# Properties predicted by machine learning (not calculations)

crystalline HfZr/amorphous HfSiO$_{4}$, with 2 interfacial O atoms per nm²
functional: ML-r2SCAN meta-GGA
remark: a learned potential made the glass
unrelaxed work of separation: 2.70 J/m^2

Al$_{7}$O$_{9}$N in C2/m, monoclinic, at 300 K
functional: ML-r2SCAN+U
κ$_{lat}$ without phonon-isotope scattering: 31.4 W/mK

GeNb$_{3}$O$_{3}$Br$_{8}$F in P1, triclinic
functional: ML-HSE06 hybrid DFT
estimated VBM–CBM gap: 1.82 eV

stack of two TcPS monolayers
functional: ML-r2SCAN+rVV10
remark: this method failed a lab check
work of adhesion: 0.400 J/m^2

Bi$_{4}$Si$_{3}$O$_{12}$ (110)/CaO (100) interface, coincidence cell 2
functional: ML-r2SCAN+rVV10 with HSE06 band edges
valence band offset ΔE$_{v}$ (positive if lower in the substrate): -0.60 eV

TlO$_{2}$ in I4/mmm, tetragonal, vacancy-mediated Tl self-diffusion, ion charge: 2, path: the easiest
functional: ML-r2SCAN on a learned potential's paths
diffusion barrier: 1.00 eV

Mg8V5O16 in C2/m, (110) surface
functional: ML-BEEF-vdW, on RPBE's structures
ΔE$_{ads}$ of Cl* (DFT, BEEF-vdW): -2.07 eV

BaPt$_{3}$In$_{4}$ in R$\bar{3}$m, rhombohedral
functional: ML-r2SCAN meta-GGA
compression modulus: 73 GPa

Cs6BaAl6As8 in Fdd2
functional: ML-r2SCAN+rVV10
formation energy from the elements: -0.75 eV/atom

Sr(OH)Br·4H$_{2}$O in P$\bar{1}$, triclinic
functional: ML-r2SCAN and r2SCAN+rVV10
static dielectric constant: 6.50

Ba$_{3}$SrTe$_{6}$ in I4$_{1}$md, tetragonal
functional: ML-r2SCAN meta-GGA
electron effective mass m*: 0.38 m0

Th$_{4}$MnN$_{2}$ (130) surface in Cmcm, orthorhombic
functional: ML-RPBE
RPBE adsorption energy of N: -2.38 eV

rhombohedral InSe (0001)/SiB$_{3}$ (100) interface
functional: ML-r2SCAN+rVV10 with HSE06 band edges
valence band offset ΔE$_{v}$ (positive if lower in the substrate): 0.88 eV

CsRbMoOS$_{2}$ in C2/m, monoclinic
functional: ML-r2SCAN+rVV10
formation energy from the elements: -1.51 eV/atom

In$_{x}$Ga$_{1-x}$As (x = 0.5)/In$_{x}$Al$_{1-x}$P (x = 0.8125), strained to InP (001)
functional: ML-HSE06 with spin–orbit coupling
remark: this method failed a lab check
valence band offset ΔE$_{v}$ (positive if lower in the second layer): 0.48 eV

ScWN$_{3}$ in Cmcm, orthorhombic, at 300 K
functional: ML-r2SCAN meta-GGA
κ$_{lat}$ without phonon-isotope scattering: 15.5 W/mK

Mg$_{2}$MoO$_{5}$ in Cmcm, orthorhombic
functional: ML-r2SCAN meta-GGA
remark: without LO-TO splitting
highest phonon wavenumber at q = 0 (without LO–TO splitting): 901 1/cm

MgHfCoZn in F$\bar{4}$3m, cubic
functional: ML-r2SCAN meta-GGA
modulus of elasticity in shear: 61 GPa

Ra$_{2}$TiO$_{4}$ in Pnma, orthorhombic, native O interstitial
functional: ML-r2SCAN with HSE06 band edges
remark: further charges may be stable
(0/-1) thermodynamic transition level above the valence band edge: 2.60 eV

P4/nmm TaMoN(001) on Pbcn W2C(101)
functional: ML-r2SCAN+rVV10
remark: this method failed a lab check
interfacial work of separation: 3.54 J/m^2

Tm2Ti2O7 in Fd-3m, Ca on Tm's site, in the growth that favours it most
functional: ML-r2SCAN with HSE06 band edges
remark: further charges may be stable
formation energy ΔE$_{f}$ with the Fermi level at the center of the bandgap: 0.06 eV

CsNaSe in P4/nmm, neutral Cs vacancy, Cs-rich
functional: ML-r2SCAN meta-GGA
energy of formation: 3.14 eV

GaAs$_{0.5}$P$_{0.4375}$Sb$_{0.0625}$/Cd$_{0.125}$Mg$_{0.875}$S$_{0.625}$Se$_{0.375}$, strained to Ge (110)
functional: ML-HSE06 with spin–orbit coupling
remark: this method failed a lab check
conduction band offset ΔE$_{c}$ (positive if lower in the first layer): 0.14 eV

Ho3Pt in Pnma
functional: ML-r2SCAN meta-GGA
modulus of elasticity in shear: 21.3 GPa

Na$_{3}$Os$_{5}$Pb$_{2}$ (001) surface in P2$_{1}$/c, monoclinic
functional: an ML model of the study of adsorption in HSE06 (starting from r2SCAN's structures)
OH adsorption energy (HSE06): -0.40 eV

KNbO3/LaAl0.5Y0.5O3 on KTaO3(001)
functional: an ML model of a dielectric-dependent hybrid with spin–orbit coupling
remark: this method failed a lab check
conduction band offset ΔE$_{c}$ (positive if lower in the first layer): 3.68 eV

SrAuSi$_{2}$ in Cmcm, orthorhombic
functional: ML-r2SCAN meta-GGA
ħω_p: 4.42 eV

Ca$_{2}$CeGeO$_{6}$ (100) surface in I4/m, tetragonal, from the bulk band edges
functional: ML-HSE06 hybrid DFT
E$_{vac}$ − E$_{VBM}$: 7.29 eV

B$_{2}$C$_{17}$N$_{5}$ (100) surface in Cm, monoclinic
functional: ML-r2SCAN meta-GGA
surface formation energy: 0.14 J/m^2

Si/In$_{x}$Al$_{1-x}$As (x = 0.125), strained to Si$_{0.5}$Ge$_{0.5}$ (001)
functional: ML-HSE06 with spin–orbit coupling
remark: this method failed a lab check
valence band offset ΔE$_{v}$ (positive if lower in the second layer): 0.12 eV

SrTh$_{3}$N$_{4}$ (201) surface in Cmmm, orthorhombic
functional: ML-r2SCAN+rVV10
workfunction: 2.05 eV

Zr$_{3}$Mg/amorphous ZrO$_{2}$, with 7 interfacial O atoms per nm²
functional: ML-r2SCAN meta-GGA
remark: a learned potential made the glass; this method failed a lab check
effective gate work function φ$_{m}$,eff: 3.54 eV